ML estimates (not first-principles results)

We ran ML-r²SCAN on Au2NaTl in Pmma, #51 and found that its phonon-limited resistivity at 300 K is 25.2 μΩ cm. When the (01-15) surface of SrHf2TiN4 in R-3m is calculated with ML-r²SCAN, the work function is 2.32 eV. We ran ML-r2SCAN+rVV10 with HSE06 band edges on a film of Au(111) on NaF(110) (rock salt structure) and found that its electron barrier is 4.63 eV. We ran ML-r²SCAN on CuIn5K4Se10 in I-4, #82 and found that its bulk modulus is 23.0 GPa. When Cu3NaO12Re4 in Im-3, #204 is calculated with ML-r²SCAN, the bulk modulus is 244 GPa. We ran ML-r2SCAN+U on Ba2MoNdO6 in P-1, #2 and found that its shear modulus is 45.6 GPa. We ran ML-HSE06 + SOC on the Ga0.6875Al0.3125N/AlP0.6875As0.3125 heterojunction, pseudomorphic on GaAs(110) (remark: this method failed a lab check) and found that its hole barrier from the first layer into the second is -0.51 eV. When AsCa4P2 in I-42d, #122 is calculated with ML-r²SCAN, the plasma frequency is 1.95 eV. When an isolated Sb solute atom in Ag in Fm-3m, #225 is calculated with ML-r²SCAN, the heat of solution from its element is 0.23 eV. We ran ML-r²SCAN on Mg3Rb2SnSr13Te19 in I-42m, #121 and found that its hole mass is 1.10 m_e. We ran ML-r2SCAN+U on B2NiO5Zn in P-1, #2 (remark: without LO-TO splitting) and found that its highest zone-center phonon is 1390 cm⁻¹. When substitutional F on the S site (F_S) in PbS in Fm-3m, #225 (in the growth that favours it most) is calculated with ML-r2SCAN+rVV10 with HSE06 band edges (remark: further charges may be stable), the formation energy with Fermi level in mid gap is 0.46 eV. We ran ML-r²SCAN on CsAlSi in P4/nmm and found that its phonon-limited resistivity at 300 K is 78 μΩ cm. We ran ML-r2SCAN+rVV10 on In3NaNb2Pd2Zr in P3m1, #156 and found that its plasma frequency is 1.75 eV. We ran ML-r²SCAN on Mg2P3ZnZr6 in Pmc2_1, #26 and found that its predicted band gap is 0.00 eV. When a native F interstitial (F_i) in Ba2C2F14N2Zn in Pmmn, #59 is calculated with ML-HSE06 (remark: further charges may be stable), the transition level above valence band (+1/0) is 1.29 eV.